# Neural-network predictions for possibly hypothetical materials (not calculations)

When Ac3Y5Sc2S15 (Pnma) is calculated with ML-r²SCAN+rVV10 shifted to the HSE06 gap, the direct contribution to the absorption coefficient at 589 nm is 0.0 per μm. When Rb2V8O21 (Pnnm) is calculated with ML-r²SCAN shifted to the HSE06 gap, the direct contribution to the absorption coefficient at 589 nm is 0.0 per μm. When Zn4SiN4 (Cmc2_1) is calculated with ML-r²SCAN shifted to the HSE06 gap, the direct contribution to the absorption coefficient at 589 nm is 0.1 per μm. When Li10B14O25Br2 (F23) is calculated with ML-r²SCAN shifted to the HSE06 gap, the direct contribution to the absorption coefficient at 589 nm is 0.0 per μm.